| Compound | Functional | Interfacial energy σ [J m-2] |
|---|---|---|
| Mg2La deposited on InAs (001) | ML-r2SCAN | -1.6 |